Q: What does ML-DFT (r2SCAN) give for tetragonal Pd7MgAs2 (space group I4/mmm, No. 139)?
A: The formation energy is -0.46 eV per atom.

Task: estimate the ML-DFT (r2SCAN) result for monoclinic Pt4Co2Fe3 (space group C2/m, No. 12).
Answer: plasma frequency 5.15 eV

Q: What does ML-rev-vdW-DF2 give for triclinic WLaO4Br (space group P-1, No. 2)?
A: The formation energy is -2.65 eV per atom.

Q: What does ML-DFT (r2SCAN) give for monoclinic ZnNa2Si4O10 (space group Cc, No. 9)?
A: The predicted band gap is 4.82 eV.

Task: estimate the ML-hybrid DFT (HSE06) result for trigonal Nb2Ta2MgSrO12 (space group P-31m, No. 162).
Answer: electronic permittivity 3.69

Task: estimate the ML-r2SCAN+rVV10 result for amorphous Ti0.66Ta0.13Al0.11Ge0.1Ox (remark: a learned potential made the glass).
Answer: Young's modulus 113 GPa

Q: What does ML-GW (G0W0 from HSE06) give for triclinic PtSb2S4 (space group P-1, No. 2)?
A: The predicted band gap is 1.61 eV.

Q: What does ML-HSE06 + spin-orbit coupling give for MgS0.5625Se0.4375/Hg0.0625Mg0.9375S on GaAs(001) (remark: this method failed a lab check)?
A: The hole barrier from the first layer into the second is 0.31 eV.

Task: estimate the ML-DFT (r2SCAN) result for Zn/Si site exchange in orthorhombic Zn2SiSbO6 (space group C222_1, No. 20) (charge: 0).
Answer: energy to exchange two nearby atoms 1.58 eV

Q: What does ML-r2SCAN with HSE06's shift give for amorphous magnesium strontium oxide (Sr/(Mg+Sr) = 0.11) (remark: a learned potential made the glass; this method failed a lab check)?
A: The predicted Tauc gap is 4.16 eV.

Task: estimate the ML-DFT (r2SCAN) result for the V3Sn/germanium(110) interface.
Answer: interface energy 0.64 J/m²

Q: What does ML-DFT (r2SCAN) give for the Zr5Si3/zinc telluride (001) interface?
A: The interface energy is 0.42 J/m².

Q: What does ML-HSE06 + spin-orbit coupling give for the interface of aluminum nitride with InxAl1−xN (x = 0.25) (substrate: AlN(0001)) (remark: this method failed a lab check)?
A: The hole barrier from the first layer into the second is -0.67 eV.

Q: What does ML-DFT (r2SCAN) give for the (10-1) facet of monoclinic Ca2SrBaSe4 (space group P2/m, No. 10)?
A: The surface energy is 0.39 J/m².

Task: estimate the ML model of a dielectric-dependent hybrid + spin-orbit coupling result for the interface of potassium tantalate with KxAg1−xSbO3 (x = 0.5) (substrate: KTaO3(001)) (remark: this method failed a lab check).
Answer: hole barrier from the first layer into the second -0.64 eV

Task: estimate the ML-DFT (r2SCAN) result for hafnium oxide with a GaNb metal gate (remark: a learned potential made the glass; this method failed a lab check).
Answer: effective work function 4.00 eV